* TiTa₃ (R3m): ML-r2SCAN bulk resistivity at room temperature 71 uOhm cm
* V₂CoP₂ (Immm): ML-r2SCAN bulk resistivity at room temperature 54 uOhm cm
* La₄In₃ (R-3): ML-r2SCAN bulk resistivity at room temperature 238 uOhm cm
* Mn₂ZnGe (Fm-3m): ML-PBEsol bulk resistivity at room temperature 31.5 uOhm cm
* Ti₃Ag₄Ge₂ (P-62m): ML-r2SCAN bulk resistivity at room temperature 115 uOhm cm
* Y₆Fe₂Pd (Immm): ML-PBEsol+SOC bulk resistivity at room temperature 195 uOhm cm
* CeV₃N₄ (Cmmm): ML-PBEsol+SOC bulk resistivity at room temperature 70 uOhm cm
* Ti3Bi (Pm-3n): ML-PBEsol+SOC bulk resistivity at room temperature 111 uOhm cm
* VPt₉W₂ (P2₁/m): ML-r2SCAN bulk resistivity at room temperature 51 uOhm cm
* CuMo₂₈Au₃ (P4/mmm): ML-r2SCAN bulk resistivity at room temperature 32.1 uOhm cm
* Ag₂Al₃ (Immm): ML-r2SCAN bulk resistivity at room temperature 6.7 uOhm cm
* Ni₃Cd (I4/mmm): ML-PBEsol bulk resistivity at room temperature 6.7 uOhm cm